interface of BiY0.75Al0.25O3 with Y0.5Bi0.5Al0.25Sc0.75O3 grown on KTaO3(001) by an ML model of a dielectric-dependent hybrid with spin–orbit coupling (remark: this method failed a lab check) -> valence band offset (BiAl0.25Y0.75O3 relative to Y0.5Bi0.5Al0.25Sc0.75O3) 0.10 eV
TaWS4 (Pbcm) by ML-r2SCAN -> enthalpy of formation -1.04 eV atom⁻¹
BiSb9 (Cm) by ML-HSE06 -> predicted E_gap 0.00 eV
Ca2MgSe3 (Cc) by ML-r²SCAN+rVV10 -> r2SCAN-BTE orientationally averaged lattice thermal conductivity at 300 K in the isotopically pure limit 2.46 W/m-K
Na3La6Hf3Ni3As12Pd10 (Amm2) by ML-HSE06 -> predicted E_gap 0.00 eV
glassy 56.5MgO–22SiO2–16.8GeO2–4.7Ga2O3 (mol%) by ML-r²SCAN+rVV10 (remark: a learned potential made the glass) -> density (d) 3.45 g/cm³
Ir4Cu3Mg2 (I4/mmm), (105) surface by ML-r2SCAN -> WF 4.56 eV
glassy Zr59Mo25N11W5 by ML-r2SCAN (remark: a learned potential made the glass) -> formation energy per atom (E_form) -0.20 eV atom⁻¹
LiRh(SO4)2 (C2/m) by ML-r2SCAN -> ε_elec from r2SCAN 3.53
Ca2AgRh3O8 (Cc), at T = 300 K by ML-r2SCAN -> lattice thermal conductivity κ_l in the absence of isotopic disorder 5.5 W/m-K
LaMg2Sc3O8 (Cmcm), (131) surface, from the bulk band edges by ML-r2SCAN -> valence band maximum below the vacuum level 5.79 eV
Ti (P6/mmm), Si as a dilute alloying solute by ML-r2SCAN -> enthalpy of solution from the pure element -1.32 eV
Pb2GaTaO6 (P21/c) by ML-r2SCAN -> shear modulus G 75 GPa
film of Zr2Ga on ZnS(110) by ML-r2SCAN -> interfacial energy σ -0.40 J/m2
largely disordered La3Ru/a-HfO2 by ML-r2SCAN (remark: a learned potential made the glass; this method failed a lab check) -> effective metal work function 3.31 eV
Be2TiN2 (P63/mmc) by ML-r2SCAN -> shear modulus G 219 GPa
R-3m NaInSe2(10-14) on Pnma Bi2S3(100), fit 2 by ML-r²SCAN+rVV10 with HSE06 band edges -> valence band offset (NaInSe2 relative to Bi2S3) 0.42 eV
PbSe2 (R-3m) by ML-r²SCAN+rVV10 -> predicted E_gap 0.00 eV
beta-ThCl4, substitutional tantalum impurity at the thorium site (TaTh) by ML-r²SCAN+rVV10 with HSE06 band edges (remark: further charges may be stable) -> (+1/0) level relative to the valence band maximum 2.58 eV
SrLaTiN3 (P4/nmm), neutral missing nitrogen atom (VN), nitrogen chemical potential at its upper limit by ML-r²SCAN+rVV10 -> ΔE_f 2.84 eV
LaHf3 (Fm-3m) by ML-r²SCAN+rVV10 -> predicted E_gap 0.00 eV
BaAg2Rh2B (P4/mmm) by ML-r2SCAN -> Drude plasma energy ħΩ_p 3.62 eV
SrLaMnO4 (Pca21), Mn on La's site, in the growth that favours it most by ML-r²SCAN with HSE06 band edges (remark: further charges may be stable) -> E_form (E_F at midgap) 1.69 eV
Hf3ZrSi4Rh20 (P4/mmm) by ML-r2SCAN -> shear modulus G 127 GPa
iron in copper at 650 K by ML-r2SCAN -> Gibbs energy of GB segregation -0.14 eV
Ba6Cu2In (Immm), neutral missing copper atom (VCu), copper chemical potential at its upper limit by ML-r2SCAN -> ΔE_f -0.03 eV
Tl(0001) on Hf-ended SrHfO3(010) (orthorhombic perovskite structure) by ML-r²SCAN+rVV10 with HSE06 band edges -> n-type SBH 2.24 eV
amorphous Sb38S62 by ML-r²SCAN+D3 (remark: a learned potential made the glass) -> predicted band gap excluding tail states 1.75 eV
bilayer AgGaPt2Se6 by ML-r²SCAN+rVV10 (remark: this method failed a lab check) -> work of separation 0.348 J/m2
TiSi-terminated Ti5Si3(0001)/Fe(110) interface by ML-r²SCAN+rVV10 (remark: this method failed a lab check) -> work of separation 3.96 J/m2
Cu3SiSe3 (R-3) by ML-r2SCAN -> bulk modulus 48.6 GPa
LiMg2Ga4 (I4/mmm), (107) surface plane by ML-r2SCAN -> WF 3.90 eV